Rough figures, taken from calculations and perturbed at random

| Compound | Symmetry | Case | Method | Remark | Result |
|---|---|---|---|---|---|
| hexagonal La2O3 | - | nearest-neighbour configuration of Y occupying one La site and O at an interstitial site | approximate HSE06 | - | depth of the 0/-2 level below the CBM 2.79 eV |
| 4H-SiC | P63mc | vanadium replacing Si adjacent to a C self-interstitial | approximate hybrid DFT (HSE06) | - | pairing energy (energy cost of separating the pair) for neutral pair from neutral constituents 1.86 eV |
| wurtzite GaN | - | Al_Ga-Be_i pair | approximate HSE06 | - | binding energy of the pair in charge state +2 0.1 eV |
| zinc-blende CdTe | F-43m | P_Te-V_Cd complex | approximate HSE06 | the host may rearrange around P_Te–v_Cd(-1); P_Te–v_Cd can rearrange into a lower defect | binding energy (Fermi level at mid-gap) 0.16 eV |
| monoclinic HfO2 | - | single O vacancy next to a single S atom replacing O | approximate HSE06 | a level of S_O–v_O may be missing | binding energy (positive if they attract) (S_O(-1) + v_O(-1) → S_O–v_O(-2)) 0.58 eV |
| wurtzite AlN | P63mc | Be atom occupying an Al site next to substitutional Be on the Al sublattice | approximate HSE06 | - | binding energy (positive if they attract) (Be_Al(-1) + Be_Al(0) → Be_Al–Be_Al(-1)) 0.67 eV |
| Al2O3 | R-3c | interstitially diffusing Ta in charge state +2, corundum, unpaired electrons: 1 | approximate r2SCAN | - | migration barrier (along [0 0 1]) 2.64 eV |
| α-quartz SiO2 | - | first-neighbour pair formed by a single Ge atom replacing Si and C on the Si sublattice | approximate HSE06 | - | charge transition level (+1/0) below the conduction band minimum 7 eV |
| AlAs | F-43m | S hopping via vacancies, zinc-blende, on As's site, paired with a vacancy of As, charge -2 | approximate r2SCAN | - | hopping barrier for long-range diffusion (in all three dimensions) 2.52 eV |
| silicon | - | nearest-neighbor pair of a Fe atom at an interstitial site and an Au atom occupying a Si site | approximate HSE06 | at or just beyond a band edge in HSE06 | charge transition level (+2/+1) below the conduction band minimum 1.61 eV |
| beta-Ga2O3 | C2/m | Mg atom occupying a Ga site | approximate HSE06 | - | 0/-1 charge-state transition energy above the VBM 1.09 eV |
| Si2N2O | Cmc21 | migration of interstitial Ga, orthorhombic, charge +1 | approximate HSE06 | - | activation energy for migration (along [0 0 1]) 0.93 eV |
| diamond-cubic Ge | Fd-3m | 1NN complex of As at a site normally held by Ge with C occupying one Ge site | approximate HSE06 | - | transition level above valence band (0/-1) 0.9 eV |
| zinc-blende GaAs | F-43m | nearest-neighbor pair of Se at an As site and S at an As site | approximate HSE06 | - | energy gain upon S_As(+1) + Se_As(+1) → S_As–Se_As(+2) -0.55 eV |
| zinc-blende BN | - | one O atom in place of a host N atom directly beside Si at a site normally held by B | approximate HSE06 | - | pair binding energy at total charge +2 -1.01 eV |
| bixbyite In2O3 | - | F on O's site next to Mo on In's site | approximate HSE06 | - | thermodynamic +3/+2 level above the valence band 2.11 eV |